Predictions of a model fitted to DFT for real and hypothetical materials (not simulated directly).

With ML-r²SCAN, we obtain for GeKLaO16Pb3Sc4 (P1, No. 1) (300 K) a kL (no isotope scattering) of 2.6 W/mK.
With ML-r2SCAN+rVV10 with HSE06 band edges, we obtain for the I4_1/a BaWO4(001)/I4/mmm Ba2HfS4(001) heterojunction a VBO (BaWO4 − Ba2HfS4) of -2.6 eV.
Calculations on P-6m2 WC(11-20)/Cmcm TlI(010) with ML-r2SCAN+rVV10 with HSE06 band edges (remark: this method failed a lab check) yield a φBn of 0.7 eV.
Calculations on AgNbNpO6 (P-31c, No. 163) with ML-r²SCAN yield a heat of formation of -2.4 eV atom⁻¹.
With ML-r2SCAN+rVV10 with HSE06 band edges, we obtain for Fm-3m CaF2(110) on Fd-3m C(110) a VBO (CaF2 − C) of -2.2 eV.
Calculations on Br6NaRb2Ti (C2/m, No. 12) with ML-r2SCAN+U+rVV10 yield an average electron effective mass of 5 m0.
With ML-r2SCAN+rVV10 with HSE06 band edges, we obtain for Cu(111) on orthorhombic perovskite-type CaZrO3(001) a φBn of 1.9 eV.
With ML-r2SCAN+U, we obtain for Ir3NiO12Sm2Ti (P2_1/c, No. 14) an average electron effective mass of 4 m0.
Calculations on amorphous Hf50Ti50 oxynitride with 30% N with ML-r2SCAN+rVV10 (remark: a learned potential made the glass) yield an E_form of -2.9 eV atom⁻¹.
With ML-r2SCAN+rVV10, we obtain for Co(0001) on Pt-terminated delafossite-type PtCoO2(0001) (remark: this method failed a lab check) an interfacial work of separation of 5.7 J m-2.
With ML-r2SCAN+rVV10, we obtain for amorphous Al21.3Si10.5Ta4.3O63.8 (remark: a learned potential made the glass) an E_form of -3.1 eV atom⁻¹.
Calculations on amorphous germanium-arsenic (91 at.% Ge and 9 at.% As) with ML-r2SCAN with HSE06's shift (remark: a learned potential made the glass; this method failed a lab check) yield a predicted Tauc optical gap of 0.5 eV.
Calculations on the Rh_Fe–Fe_Rh double antisite in Fe6IrRh (C2/m, No. 12) (charge: 0) with ML-r²SCAN yield a swap energy ΔE_swap for two nearby atoms of 0.0 eV.
With ML-r²SCAN, we obtain for silver containing dissolved lanthanum at 550 kelvin a free energy of grain boundary segregation of -0.9 eV.
Calculations on BiCdS4Si (P4/nnc, No. 126) with ML-r²SCAN yield an εs of 14.
With ML-r2SCAN+rVV10, we obtain for As4K2SiZn3 (Ibam, No. 72) a directionally averaged lattice thermal conductivity κl at 300 K for a monoisotopic composition (Peierls–Boltzmann equation, r2SCAN) of 1.5 W/mK.